Estimates, from a fitted model

For each compound: ML-estimated bulk modulus [GPa]; ML-estimated Debye temperature [K]
Ta4PBrO6F4 [P6/mmm]: 64 282
Mn$_{4.97}$Ta$_{0.03}$Si$_{2}$: 150 488
Sm3Ag2PS9: 64 260
Ni$_{3}$Rb: 56 223
BiGdO$_{3}$: 90 283
Hf2Co4SiGe2C: 190 379
Ni3Pt0.95O0.05Al4: 170 400
Ca$_{4}$O$_{6}$Pd: 120 479
Mn$_{2}$Sb$_{1.4}$Ga$_{0.6}$Te$_{5}$: 31 169
CoCs$_{2}$H$_{4}$O$_{10}$Se$_{2}$: 24 235
MgPdTm$_{4}$: 60 192
Mg$_{0.08}$Fe$_{0.92}$O: 160 480
Be$_{3}$Fe$_{2}$O$_{18}$Si$_{6}$: 140 686
GeO$_{4}$Pb: 190 432
K2GeTe3: 14 140
InIrNdO$_{5}$: 170 381